Estimated by a model fitted to DFT

- 4H-SiC, gallium–oxygen defect pair (Ga(Si)–O(Si)): estimated HSE06 (remark: shallow levels aren't counted) transition level below conduction band (+1/0) 2 eV
- monoclinic Ga₂O₃, phosphorus–tin defect pair (P(Ga)–Sn(Ga)): surrogate HSE06 binding energy (positive if they attract) (between neutral defects) 0.24 eV
- monoclinic HfO₂, phosphorus–cobalt defect pair (P(Hf)–Coᵢ): estimated HSE06 binding energy (positive if they attract) (P_Hf(-1) + Co_i(0) → P_Hf–Co_i(-1)) 1.34 eV
- m-ZrO₂, nitrogen–potassium defect pair (N(O)–Kᵢ): ML-estimated HSE06 binding energy (positive if they attract) (N_O(-1) + K_i(+1) → N_O–K_i(0)) 0.36 eV
- Si, cobalt–lithium defect pair (Coᵢ–Liᵢ): ML-estimated HSE06 (remark: shallow levels aren't counted) transition level above valence band (+1/0) 1 eV
- θ-Al₂O₃ [C2/m], diffusion of interstitial manganese, q = +3: surrogate HSE06 migration barrier 0.91 eV
- α-quartz SiO₂, magnesium–oxygen defect pair (Mg(Si)–Oᵢ): estimated HSE06 binding energy (positive if they attract) (Mg_Si(-2) + O_i(-2) → Mg_Si–O_i(-4)) -2.44 eV
- bixbyite In2O3 [Ia-3], N on O's site next to interstitial K: ML-predicted HSE06 binding energy (positive if they attract) (between neutral defects) 1.18 eV
- 2H-WSe₂ [P6₃/mmc], indium–iron defect pair (In(W)–Feᵢ): ML-HSE06 (remark: shallow levels aren't counted) transition level above valence band (+1/0) 0.15 eV
- cuprite Cu₂O [Pn3̄m], diffusion of interstitial palladium, q = 0: ML-estimated HSE06 migration barrier 0.71 eV
- wurtzite GaN [P63mc], As on N's site next to Hf on Ga's site: ML-HSE06 binding energy (positive if they attract) (As_N(+1) + Hf_Ga(+1) → As_N–Hf_Ga(+2)) -0.53 eV
- rutile TiO₂, carbon–hydrogen defect pair (C(Ti)–Hᵢ): estimated HSE06 binding energy (positive if they attract) (between neutral defects) 1.13 eV
- Al1 N1, chlorine–scandium defect pair (Cl(N)–Sc(Al)): ML-estimated HSE06 (remark: shallow levels aren't counted) transition level above valence band (+1/0) 4.78 eV